Estimated by a model fitted to DFT

fluorite-type NiSi2, F_Ni-V_Ni pair by ML-predicted r2SCAN -> migration barrier 2.91 eV
zinc-blende InP, Ni atom at an interstitial site [+2] by surrogate r2SCAN -> energy barrier for diffusion (excluding formation) 0.96 eV
CaF2, Ta on the Ca site paired with a Ca vacancy in the 0 charge state, fluorite-type by estimated r2SCAN -> diffusion barrier 2.93 eV
HfZrO4, interstitial Cu carrying total charge -1, ordered ferroelectric by estimated r2SCAN -> migration barrier 1.14 eV
C (Fd-3m), rhenium migration by the interstitial mechanism, diamond-cubic, charge 0 by ML-predicted HSE06 -> long-range migration barrier 3.54 eV
Si (Fd-3m), Ta migration by the vacancy mechanism, diamond-cubic, on Si's site, paired with a vacancy of Si, charge -2 by surrogate HSE06 -> diffusion barrier 2.02 eV
SiC, Ta substituting C and migrating via a C vacancy in charge state -2, 3C by ML-predicted HSE06 -> energy barrier for diffusion (excluding formation) 4.48 eV
HfO2, 0 state of interstitial Ru, polar orthorhombic by ML-predicted r2SCAN -> migration energy 1.84 eV